# A fitted model's guesses for possibly hypothetical materials (not first-principles results)

ML-r2SCAN predicts that a (1 3 1)-oriented U3GeTe2 surface (#12) has a work function Φ of 3.35 eV.

ML-r2SCAN predicts that a (1 0 1)-oriented Rh3Ni2V4 surface (#12) has a work function Φ of 4.45 eV.

ML-r2SCAN predicts that a (2 -1 1)-oriented Ta14Hf2C7N8 surface (#1) has a work function Φ of 3.35 eV.

ML-r2SCAN gives a (11-28)-oriented Cr9BeMnSi8 surface (#194) a work function Φ of 4.49 eV.

ML-PBEsol gives a (2 0 -1)-oriented Pr5N6 surface (#12) a work function Φ of 3.03 eV.

ML-r2SCAN+D4 gives the (131) surface of Sc2BiBr2O (Cmmm) a work function Φ of 3.97 eV.

ML-r2SCAN gives the (20-1) surface of La4CoGe (C2/c) a work function Φ of 2.70 eV.

ML-PBEsol predicts that a (1 2 3)-oriented Ta6Se5Rh surface (#71) has a work function Φ of 3.97 eV.

ML-r2SCAN gives the (312) surface of HfW7Nb8C16 (P-1) a work function Φ of 3.79 eV.

ML-RPBE predicts that a (1 1 2)-oriented Al2PdMn surface (#139) has a work function Φ of 4.45 eV.

ML-r2SCAN gives a (1 0 0)-oriented Cu3Ge7 surface (#229) a work function Φ of 4.50 eV.

ML-r2SCAN gives a (1 0 2)-oriented Zn2SrSi2 surface (#139) a work function Φ of 3.30 eV.

ML-r2SCAN predicts that the (031) surface of Mg3Pd2Zn9 (Immm) has a work function Φ of 4.13 eV.

ML-r2SCAN predicts that a (1 1 0)-oriented AuCuZr2Hf2 surface (#123) has a work function Φ of 3.86 eV.

ML-r2SCAN+rVV10 predicts that a (0001)-oriented Ag9K surface (#147) has a work function Φ of 2.41 eV.

ML-r2SCAN predicts that a (0 2 1)-oriented In3ZnY3 surface (#12) has a work function Φ of 3.42 eV.